Note: every value here is a machine-learned estimate of the named method's result; none was calculated or measured. Some random noise has been added.

In the case of a carbon dopant on an oxygen site next to a phosphorus dopant on a scandium site in cubic Sc2O3, the Eb (neutral pair from neutral constituents, energy cost of separating the pair) from estimated hybrid DFT (HSE06) is 5.78 eV.
The entry for the Ta–vacancy complex (Taᵢ–v_{La}) in A-La₂O₃ records the estimated hybrid DFT (HSE06) E_bind (neutral defects, isolated defects minus complex) as 9.3 eV.
In the case of the Pt–Zr complex (Pt_La–Zrᵢ) in A-La₂O₃, the complex binding energy (positive = bound) for neutral pair from neutral constituents from estimated hybrid DFT (HSE06) is 4.7 eV.
The estimated hybrid DFT (HSE06) functional places the pair binding energy (neutral defects, positive means attraction) for a pair made of a Sb atom occupying an As lattice site and a Ca atom occupying a Ga lattice site in zinc blende GaAs (F4̄3m) at 0.05 eV.
Going by estimated hybrid DFT (HSE06), the binding energy (positive if they attract) (between neutral defects) for the complex formed by a copper interstitial defect and a lithium interstitial defect in 3C-silicon carbide (F-43m) should be 0.9 eV.
With exchange and correlation described by estimated hybrid DFT (HSE06), the binding energy of the complex (energy cost of separating the pair) for neutral defects for a complex of a substitutional Fe impurity at the Ga site and the Zn interstitial in CuAu-I ordered InGaAs₂ (atomically ordered alloy) is 0.78 eV.
Estimated hybrid DFT (HSE06) | a single Co adatom as a nearest neighbour of an added Cr atom on top of the layer in 1L-WSe2 | pair binding energy (neutral charge states, negative if unbound) | 1.9 eV
Estimated hybrid DFT (HSE06) | Ru substituting for In paired with an interstitial Cl atom (Ru(In)–Clᵢ) in bixbyite indium sesquioxide (Ia3̄, no. 206) | binding energy (positive if they attract) (between neutral defects) | about 1.4 eV
